Estimates for ideal, clean interfaces

## Tl(0001) on TiAl-ended Ti3AlC(001) (antiperovskite structure)
ML-estimated r2SCAN+rVV10 results
remark: this method has passed no lab check, and failed one on pairs that react
work of separation: 1.6 J/m²

## tetragonal Sn(101) on L12 HfIr3(111)
ML-estimated r2SCAN+rVV10 results
work of separation: 3.1 J/m²